Machine-learning estimates, not calculations

monoclinic HfO2 (P21/c), K on Hf's site next to interstitial Co by ML-predicted HSE06 hybrid DFT -> association energy for E_F at midgap (positive = bound) 1.91 eV
hexagonal gallium nitride, P-Mo pair (P(N)–Mo(Ga)) by surrogate HSE06 hybrid DFT -> association energy for Mo(Ga)^{1+} + P(N)^{0} -> (Mo(Ga)–P(N))^{1+} (positive = bound) 0.43 eV
cubic silicon carbide (F-43m), F hopping between interstitial positions, 3C, +1 charge state by ML-r2SCAN meta-GGA -> migration barrier 2.3 eV
monoclinic ZrO2 (P21/c), Ga on Zr's site next to a vacancy of Zr by ML-estimated HSE06 hybrid DFT -> association energy for Fermi level at the host's own trapped hole's level (positive = bound) 1.14 eV
diamond cubic silicon (Fd-3m), N-Mn pair (N(i)–Mn(Si)) by ML-HSE06 hybrid DFT -> association energy for Mn(Si)^{0} + N(i)^{1+} -> (Mn(Si)–N(i))^{1+} (positive = bound) 1.09 eV
beta-gallium oxide (C2/m), Be-B pair (Be(Ga)–B(Ga)) by ML-HSE06 hybrid DFT -> association energy for E_F at midgap (positive = bound) 0.01 eV
α-Al2O3 (R-3c), Be on Al's site next to interstitial Na by estimated HSE06 hybrid DFT -> association energy for Be(Al)^{1+} + Na(i)^{1+} -> (Be(Al)–Na(i))^{2+} (positive = bound) 0.22 eV
monoclinic ordered Hf0.5Zr0.5O2 (Pc), Sr-Be pair (Sr(Hf)–Be(Hf)), chemically ordered alloy by ML-predicted HSE06 hybrid DFT -> association energy for Be(Hf)^{1-} + Sr(Hf)^{0} -> (Be(Hf)–Sr(Hf))^{1-} (positive = bound) 1.87 eV
α-quartz silica (P3221), H-K pair (H(i)–K(Si)) by estimated HSE06 hybrid DFT -> association energy for neutral defects (positive = bound) 6.95 eV